# Predictions of a model fitted to DFT for known or invented materials

the La₂InAuSe₁₃S(111̄) surface (C2/c) (from the bulk band edges) was studied in ML-r²SCAN+rVV10, where its ionization energy equals 5.54 eV. Within ML-r²SCAN, the SrNiO₂(101) surface (I4₁/amd) (from the bulk band edges) is found to have an ionization energy of 3.42 eV.